Output of a DFT surrogate for real and hypothetical materials (not calculations).

Ba$_{3}$Sn$_{6}$O$_{13}$ (Immm, No. 71) by ML-r²SCAN+rVV10 → highest longitudinal phonon frequency at gamma 714 cm-1
cesium fluoroborate (Pnma, No. 62) by ML-r²SCAN → highest longitudinal phonon frequency at gamma 1170 cm-1
Li$_{5}$BS$_{4}$ (P2$_{1}$/m, No. 11) by ML-r²SCAN → highest longitudinal phonon frequency at gamma 764 cm-1
Ho$_{3}$AlO$_{6}$ (R-3, No. 148) by ML-r²SCAN → highest longitudinal phonon frequency at gamma 696 cm-1
Tl2Ag2TeF12 (P32) by ML-r²SCAN → highest longitudinal phonon frequency at gamma 576 cm-1
Rb$_{4}$H$_{4}$IrPdBr$_{8}$Cl$_{8}$ (C2/m, No. 12) by ML-r²SCAN+rVV10 → highest longitudinal phonon frequency at gamma 2142 cm-1
Sr$_{3}$ZnTiWO$_{9}$ (P3m1, No. 156) by ML-r²SCAN → highest longitudinal phonon frequency at gamma 864 cm-1
ordered Cd$_{0.5}$Hg$_{0.5}$Se (Pmc2$_{1}$, No. 26) by ML-r²SCAN → highest longitudinal phonon frequency at gamma 200 cm-1
CsBa2As2H2 (Cm) by ML-r²SCAN+rVV10 → highest longitudinal phonon frequency at gamma 1927 cm-1
GdOCl (P1) by ML-r²SCAN+U → highest longitudinal phonon frequency at gamma 566 cm-1
Cs2Li2CeS4 (R3m) by ML-r²SCAN+rVV10 → highest longitudinal phonon frequency at gamma 407 cm-1
Ba$_{14}$ZrTiB$_{12}$O$_{36}$ (P1, No. 1) by ML-r²SCAN → highest longitudinal phonon frequency at gamma 1392 cm-1
SbOBr (Pnma) by ML-r²SCAN+rVV10 → highest longitudinal phonon frequency at gamma 644 cm-1
BaSr$_{2}$CaSe$_{4}$ (P2/m, No. 10) by ML-r²SCAN+rVV10 → highest longitudinal phonon frequency at gamma 222 cm-1
Na$_{2}$PtO$_{3}$ (C2/m, No. 12) by ML-r²SCAN → highest longitudinal phonon frequency at gamma 621 cm-1
RbBaPO4 (Pnma) by ML-r²SCAN → highest longitudinal phonon frequency at gamma 1069 cm-1